Approximate values from a learned model for possibly hypothetical materials (not first-principles results)

formula  space group  system  functional  remark  result
Au  Fm-3m  dilute Ga solute  ML-DFT-r2SCAN  -  impurity solution energy relative to its pure element -0.22 eV
U$_2$LiNa$_7$O$_{10}$  P1  Mn substitutional on U (Mn$_\text{U}$), growth conditions giving the lowest defect formation energy  ML-r2SCAN with HSE06 band edges  further charges may be stable  defect formation energy E^f for a mid-gap Fermi level 1.65 eV
AgPt2S4  P2/m  -  ML-r2SCAN+rVV10  -  bulk modulus 87 GPa
non-crystalline Bi$_{28.7}$Pb$_{14.1}$O$_{57.2}$  -  -  ML-r2SCAN+rVV10  a learned potential made the glass  energy of formation from the elements -1.22 eV atom⁻¹
In2AsN  P2/m  -  ML-DFT-PBEsol  -  electron-phonon resistivity at 300 K 53 micro-ohm cm
MnPtAsO6  P-31c  (0001) surface  ML-r2SCAN+rVV10  -  surface energy σ 0.92 J m-2
PbMg$_2$As$_2$  Pnma  temperature: 300  ML-r2SCAN+rVV10  -  r2SCAN-BTE orientationally averaged lattice thermal conductivity at 300 K in the isotopically pure limit 1.26 W/(m K)
KNbO$_3$/SrZr$_x$Ti$_{1-x}$O$_3$ (x = 0.25) heterojunction, (001) orientation, at the in-plane lattice constant of BiScO$_3$  -  -  an ML model of a dielectric-dependent hybrid+SOC  this method failed a lab check  VBM of the first layer relative to the second layer 0.14 eV
P-3m1 Tm2O2S(0001) on P63mc BeO(10-10)  -  -  ML-r2SCAN+rVV10 with HSE06 band edges  4f levels left out  VBM of the film relative to the substrate 1.67 eV
Y$_{0.5}$Bi$_{0.5}$Sc$_{0.5}$In$_{0.5}$O$_3$/Ba$_x$Pb$_{1-x}$TiO$_3$ (x = 0.5) heterojunction, (001) orientation, at the in-plane lattice constant of NaTaO$_3$  -  -  an ML model of a dielectric-dependent hybrid+SOC  this method failed a lab check  CBM of the second layer relative to the first layer -1.83 eV
Cs$_2$ScH$_2$As$_2$O$_6$Cl  P$\bar{3}$m1  -  ML-HSE06, on the structure from r2SCAN  -  optical dielectric constant ε$_∞$ calculated with HSE06 2.73
MoMgSr$_2$O$_6$  P2$_1$/c  -  ML-DFT-HSE06  -  clamped-ion dielectric permittivity ε(∞) 4.18
film of KO (010) on ZnF$_2$ (110)  -  -  ML-r2SCAN+rVV10  this method failed a lab check  work of separation W$_{sep}$ 0.66 J m-2
non-crystalline TeSe$_4$  -  -  ML-DFT-r2SCAN  a learned potential made the glass  ε(0) 13.8
non-crystalline Ti$_{22}$Ge$_{11.3}$O$_{66.7}$  -  -  ML-DFT-r2SCAN  a learned potential made the glass  form. energy -2.60 eV atom⁻¹
Ga$_2$Nb$_{12}$Lu$_2$CaSb$_4$  P4/mmm  -  ML-DFT-r2SCAN  -  formation energy -0.42 eV atom⁻¹
Hf$_3$Si$_2$/CdTe (001) metal-semiconductor junction  -  -  ML-DFT-r2SCAN  -  specific interfacial energy 0.59 J m-2
SrOHF  Pnma  -  ML-DFT-r2SCAN  without LO-TO splitting  highest optical phonon frequency at Γ 3775 cm⁻¹
YAg$_2$CdSe$_4$  I222  -  ML-r2SCAN+rVV10  without LO-TO splitting  highest optical phonon frequency at Γ 215 cm⁻¹
SnBeLi$_2$O$_4$  I$\bar{4}$  Al substitutional on Be (Al$_\text{Be}$), growth conditions giving the lowest defect formation energy  ML-r2SCAN+rVV10 with HSE06 band edges  further charges may be stable  defect formation energy E^f for a mid-gap Fermi level -0.62 eV
N$_2$H$_8$SO$_4$  Imma  -  ML-r2SCAN+rVV10  -  estimated band gap E$_g$ 5.71 eV
AlBeAgTe$_3$  Cm  -  ML-r2SCAN+rVV10  -  bulk modulus 53 GPa
non-crystalline SiTeS (atomic ratio Si:Te:S = 14:53:33)  -  -  ML-r2SCAN with HSE06's shift  a learned potential made the glass; this method failed a lab check  estimated Tauc band gap 0.74 eV
AgYSe$_2$  P$\bar{4}$2$_1$m  -  ML-G0W0 with spin-orbit coupling  -  estimated band gap E$_g$ 2.03 eV